Output of a DFT surrogate for real and hypothetical materials.

C49 ZrSi2(010)/tetragonal SrWO4(001); ML-r²SCAN+rVV10 (remark: this method failed a lab check); work of separation W_sep 1.58 J/m^2
B1 NaI(100)/orthorhombic Rb2PtS2(001); ML-r²SCAN+rVV10 (remark: this method failed a lab check); work of separation W_sep 0.23 J/m^2
trigonal ZrS2(0001)/cubic AlSb(110); ML-r²SCAN+rVV10 (remark: this method failed a lab check); work of separation W_sep 0.23 J/m^2
tetragonal CuAlSe2(101)/tetragonal Cu2CdSiTe4(001); ML-r²SCAN+rVV10 (remark: this method failed a lab check); work of separation W_sep 0.42 J/m^2
cubic ScPd3(100)/WC-type MoP(10-10); ML-r²SCAN+rVV10 (remark: this method failed a lab check); work of separation W_sep 3.54 J/m^2
TiO2(112) [I41/amd]/hexagonal BaAgSb(10-10); ML-r²SCAN+rVV10 (remark: this method failed a lab check); work of separation W_sep 0.50 J/m^2
Fm-3m LiF(100) on I-42d ZnSiAs2(110); ML-r²SCAN+rVV10 (remark: this method failed a lab check); work of separation W_sep 0.21 J/m^2
β-WP2(111)/orthorhombic AuSn4(010); ML-r²SCAN+rVV10 (remark: this method failed a lab check); work of separation W_sep 1.45 J/m^2
cubic PbS(100)/cubic SrO(100); ML-r²SCAN+rVV10 (remark: this method failed a lab check); work of separation W_sep 0.58 J/m^2
TiSi2(010) [Cmcm]/cubic SiGe(110); ML-r²SCAN+rVV10 (remark: this method failed a lab check); work of separation W_sep 2.46 J/m^2
4H-CdBr2(0001) [4H polytype]/hexagonal NiSb(0001); ML-r²SCAN+rVV10 (remark: this method failed a lab check); work of separation W_sep 0.51 J/m^2
I4/mmm Ba2ZrO4(110) on Fm-3m MgO(100); ML-r²SCAN+rVV10 (remark: this method failed a lab check); work of separation W_sep 0.70 J/m^2